Machine-learning estimates for known or invented materials:

| Crystal | Space group | Functional | Remark | Result |
|---|---|---|---|---|
| Sr6Ga9FeSn7Ir | P2/m | ML-r2SCAN | - | maximum sphere-projected spin moment 2.7 μ_B |
| Ba7Ti(BO3)6 | R-3 | ML-r2SCAN | - | vibrational Helmholtz free energy at 298 K 50 meV atom⁻¹ |
| Mg3Nb3Co8Ni2Rh6 | C2/m | ML-r2SCAN | - | root-mean-square Fermi velocity 2.6 ×10⁵ m/s |
| LaY<sub>3</sub>Ru | Cm | ML-r2SCAN | probably metallic, and in good metals electrons carry most of the heat | glass limit of κ<sub>lat</sub> 0.43 W/m·K |
| Hf<sub>2</sub>V<sub>2</sub>Rh | I4/mmm | ML-r2SCAN | - | logarithmic derivative of the magnetic moment with respect to volume 3.4 |
| film of tetragonal TiAl(110) on trigonal SrMg<sub>2</sub>Sb<sub>2</sub>(0001), coincidence cell 2 | - | ML-r2SCAN+rVV10 with HSE06 band edges | this method failed a lab check | p-SBH 0.8 eV |
| BiAlSe<sub>3</sub> | C2/m | ML-r2SCAN+rVV10 and r2SCAN | - | Froehlich coupling parameter of the electron polaron 1.2 |
| Ti<sub>4</sub>Al<sub>12</sub>Fe<sub>3</sub>Ag<sub>5</sub> | P-3m1 | ML-r2SCAN | - | atomic volume 15 A^3/atom |
| grossite CA2 | - | ML-r2SCAN | - | r²SCAN bandgap excluding SOC 4.8 eV |
| KGa<sub>2</sub>I<sub>3</sub> | I4/mmm | ML-r2SCAN+rVV10 shifted to the HSE06 gap | - | absorption coefficient at 589 nm from direct transitions 0 per μm |
| CuCoFe<sub>4</sub>Se<sub>8</sub> | F-43m | ML-r2SCAN | - | ⟨ω<sub>ph</sub>⟩ 162 1/cm |
| BaAg<sub>2</sub>Te<sub>2</sub> | Pnma | ML-r2SCAN+rVV10 | - | highest phonon frequency ω<sub>max</sub> 152 1/cm |